Machine-learning estimates, not calculations

We ran ML-HSE06 on substitutional W on the In site with substitutional Y on the In site as its nearest neighbour in bixbyite In2O3 (Ia-3) and found that its complex binding energy with E_F at mid-gap is 0.1 eV. We ran ML-HSE06 on Ga on O's site next to Mg on La's site in hexagonal La2O3 (P-3m1) (remark: shallow levels aren't counted) and found that its transition level below conduction band (-2/-3) is 0.82 eV.